ML-r²SCAN+rVV10 with HSE06 band edges gives a Fe_As center in As2Te3 (space group C2/m) (in the growth environment that most promotes this defect) (remark: further charges may be stable) a formation energy ΔE_f with the Fermi level at the center of the bandgap of 0.46 eV.
ML-r2SCAN predicts that MoCu3B4 (space group P4/mmm) has an E_f of -0.02 eV atom⁻¹.
ML-r²SCAN+rVV10 gives amorphous Sc66Ir34 oxynitride with 39% N (remark: a learned potential made the glass) a Young's modulus of elasticity of 134 GPa.
ML-HSE06 gives HfOS (space group P2_13) an electronic dielectric constant of 6.08.
ML-r²SCAN+rVV10 predicts that InSe(0001) (R3m) on top of Cu(111) (Fm-3m), lattice match 4 (remark: this method failed a lab check) has a work of separation of 0.88 J m⁻².
ML-r²SCAN+rVV10 predicts that Te3H2AgAs3O2 (space group P2_1/c) has an estimated E_g of 1.00 eV.
ML-r2SCAN predicts that a neutral Vac_Bi center in Bi3Pb3Au2Ni (space group P-62m) (Bi-rich growth conditions) has a defect formation enthalpy ΔH_f of 0.54 eV.
ML-r²SCAN+rVV10 predicts that Bi(0001) in contact with SnO2(100) (remark: this method failed a lab check) has a work of separation of 0.46 J m⁻².
ML-r2SCAN gives Cu3Co5Fe10S2 (space group Fm-3m) a bulk modulus of 159 GPa.
ML-r²SCAN with hybrid band edges gives the amorphous Hf0.6Dy0.4O1.8/WSe2 monolayer heterojunction (remark: a learned potential made the glass; this method failed a lab check; 4f levels left out) an electron barrier height of 2.18 eV.
ML-r2SCAN predicts that Mg2CO3F2 (space group Pbcn) has a static dielectric constant ε_0 of 5.65.
ML-r²SCANh predicts that RbNaAcNbO5 (space group P4/nmm) has an E_f of -2.91 eV atom⁻¹.